Estimates, from a fitted model

# ML-estimated band gap [eV]; ML-estimated electronic permittivity
Rb3S2F 2.6 2.68
Sb2GeSe4 0.72 28.5
AuPrSe3 1.1 11.3
In0.97Ga0.03As 0.43 12.2
Cd0.99Mg0.01Se 1.8 6.1
ErIn3O6 3.3 3.91
Fe2BiAs3O12 2.2 4.27
Y0.56In0.44N 2.2 7.3
Bi2Mn4I3 1.4 8.8
AlBiSeCl3.6Br0.4 2.3 4.13
NbCoCa2O6 1.8 5.1
TlEuAs0.25P0.75S3 1.9 5.9
MnSrSeF 2.1 4.95
Er4Se3O4 1.8 7.1
CdGe0.15Si0.85P2 2.2 9.4
AgMg3BiS5 1.6 7.0
H8AuC2S2Br0.25I0.75N4 2.7 3.47
Bi1.42Tb0.58Te1.85Se1.15 0.29 19.5
SrGa2Se3.92S0.08 2.9 5.7
TbLiSe2 2.6 5.8
Ga0.97In0.03As 1.4 11.0
GdLuO3 5.8 4.19
CdSb4S8 1.7 10.2
SnRbICl2 2.4 4.06
AlY3Se6 2.3 6.3
Li3O7ScSi2 6.9 2.82
SrTi0.99Zr0.01O3 3.2 5.3
EuK3B9P6S31 2.7 4.30
Bi3Ba4S8Cl 1.4 7.2
RbDy9Cd4S18 2.5 5.3
Na2Mn2SiSe6 2.1 5.3
Ba0.97Zn0.03Ce2AgSe4 1.8 6.3